Estimates for ideal, clean interfaces

| Formula | Theory | Remark | Result |
|---|---|---|---|
| SrMg2Bi2(10-11) [P-3m1] with a TmAu(111) [Pm-3m] overlayer | ML-estimated r2SCAN+rVV10 | this method failed a lab check: work of separation | ideal work of separation (W_sep) 1.39 J m-2 |
| VIr3(110) [Pm-3m] with a V(100) [Im-3m] overlayer | ML-estimated r2SCAN+rVV10 | - | ideal work of separation (W_sep) 6.15 J m-2 |
| SrBi2Ta2O9(100) [Cmc21] with a TaRu(110) [P4/mmm] overlayer | ML-estimated r2SCAN+rVV10 | this method failed a lab check: work of separation | ideal work of separation (W_sep) 3.37 J m-2 |
| ZrNi3(10-10) [P63/mmc] with a NiSi(011) [Pnma] overlayer | ML-estimated r2SCAN+rVV10 | - | ideal work of separation (W_sep) 4.04 J m-2 |
| RuGa2(010) [Fddd] with a Hf(0001) [P63/mmc] overlayer | ML-estimated r2SCAN+rVV10 | this method failed a lab check: work of separation | ideal work of separation (W_sep) 3.86 J m-2 |
| Ge2ON2(110) [Cmc21] with a BaO2(001) [I4/mmm] overlayer | ML-estimated r2SCAN+rVV10 | - | ideal work of separation (W_sep) 1.24 J m-2 |
| Cu2HgSiTe4(001) [I-42m] with an AuI(001) [P42/ncm] overlayer | ML-estimated r2SCAN+rVV10 | - | ideal work of separation (W_sep) 0.34 J m-2 |
| TaB(111) [Cmcm] with a V(110) [Im-3m] overlayer | ML-estimated r2SCAN+rVV10 | - | ideal work of separation (W_sep) 5.33 J m-2 |
| Rb2TeCl6(110) [Fm-3m] with a CsAuCl3(112) [I4/mmm] overlayer | ML-estimated r2SCAN+rVV10 | - | ideal work of separation (W_sep) 0.18 J m-2 |
| Ni(100) [Fm-3m] with an Al(111) [Fm-3m] overlayer | ML-estimated r2SCAN+rVV10 | - | ideal work of separation (W_sep) 4.72 J m-2 |
| LaTe(100) [Fm-3m] with a Mo5Ge3(110) [I4/mcm] overlayer | ML-estimated r2SCAN+rVV10 | - | ideal work of separation (W_sep) 1.74 J m-2 |
| NaBr(100) [Fm-3m] with a MoN(10-10) [P63mc] overlayer | ML-estimated r2SCAN+rVV10 | this method failed a lab check: work of separation | ideal work of separation (W_sep) 0.69 J m-2 |
| Al5C3N(0001) [P63/mmc] with a Co2MnSi(111) [Fm-3m] overlayer | ML-estimated r2SCAN+rVV10 | this method failed a lab check: work of separation | ideal work of separation (W_sep) 2.22 J m-2 |
| R-3 ZnTiO3(10-14) on P21/m ZrS3(001) | ML-estimated r2SCAN+rVV10 | - | ideal work of separation (W_sep) 0.33 J m-2 |
| TaNi3(100) [Pmmn] with a CaAg(001) [Cmcm] overlayer | ML-estimated r2SCAN+rVV10 | - | ideal work of separation (W_sep) 2.5 J m-2 |
| GaS(0001) [P63/mmc] with a Ru(0001) [P63/mmc] overlayer | ML-estimated r2SCAN+rVV10 | this method failed a lab check: work of separation | ideal work of separation (W_sep) 1.21 J m-2 |
| Cmcm ScSi(010) on Pm-3m TbHg(100) | ML-estimated r2SCAN+rVV10 | - | ideal work of separation (W_sep) 2.2 J m-2 |
| I-43m Li3NbO4(100) on F-43m TiNiSn(100) | ML-estimated r2SCAN+rVV10 | - | ideal work of separation (W_sep) 0.9 J m-2 |
| I-43d Sc4C3(100) on P4/mmm K2PtCl4(001) | ML-estimated r2SCAN+rVV10 | - | ideal work of separation (W_sep) 2.05 J m-2 |
| Gd3BiO3(100) [C2/m] with a LaMg3(100) [Fm-3m] overlayer | ML-estimated r2SCAN+rVV10 | this method failed a lab check: work of separation | ideal work of separation (W_sep) 1.6 J m-2 |
| interface between Ca(111) and CoSi2(111) | ML-estimated r2SCAN+rVV10 | this method has passed no lab check, and failed one on pairs that react | separation work 2.88 J m-2 |
| Fm-3m NaCl(100) on I4mm BaSrTi2O6(110) [perovskite (100)] | ML-estimated r2SCAN+rVV10 | - | ideal work of separation (W_sep) 1.11 J m-2 |
| GaAs(110) [F-43m] with a TiW(111) [Fd-3m] [bcc (111)] overlayer | ML-estimated r2SCAN+rVV10 | this method failed a lab check: work of separation | ideal work of separation (W_sep) 2.88 J m-2 |
| ZnAl2O4(110) [Fd-3m] with a Ga2AsP(112) [P-4m2] [zincblende (110)] overlayer | ML-estimated r2SCAN+rVV10 | - | ideal work of separation (W_sep) 1.34 J m-2 |
| Si2N2O(110) [Cmc21] with a LaZn5(0001) [P6/mmm] overlayer | ML-estimated r2SCAN+rVV10 | this method failed a lab check: work of separation | ideal work of separation (W_sep) 2.03 J m-2 |
| HfC(100) [Fm-3m] with a CrB(111) [Cmcm] overlayer | ML-estimated r2SCAN+rVV10 | - | ideal work of separation (W_sep) 3.35 J m-2 |
| PdGa(100) [P213] with a Mo3Si(111) [Pm-3n] overlayer | ML-estimated r2SCAN+rVV10 | - | ideal work of separation (W_sep) 3.37 J m-2 |
| SrS(100) [Fm-3m] with an YPd3(111) [Pm-3m] overlayer | ML-estimated r2SCAN+rVV10 | this method failed a lab check: work of separation | ideal work of separation (W_sep) 1.13 J m-2 |
| HfTe2(0001) [P-3m1] with an YRh2(111) [Fd-3m] overlayer | ML-estimated r2SCAN+rVV10 | - | ideal work of separation (W_sep) 1.65 J m-2 |
| interface between Fe(110) and YB2(10−11) | ML-estimated r2SCAN+rVV10 | this method has passed no lab check, and failed one on pairs that react | separation work 3.83 J m-2 |
| KCuO2(110) [Cmcm] with a TaAs(101) [I41md] overlayer | ML-estimated r2SCAN+rVV10 | this method failed a lab check: work of separation | ideal work of separation (W_sep) 1.85 J m-2 |
| AlAs(110) [F-43m] with an YSi2(001) [I41/amd] overlayer | ML-estimated r2SCAN+rVV10 | this method failed a lab check: work of separation | ideal work of separation (W_sep) 0.96 J m-2 |